| compound | space group | functional | predicted lowest direct bandgap [eV] |
|---|---|---|---|
| rhombohedral KNa₂AlH₆ | R3 | ML-HSE06 hybrid DFT | 4.44 |
| orthorhombic Cs₃ClBr₂ | Cmcm | ML-r²SCAN+rVV10 | 4.95 |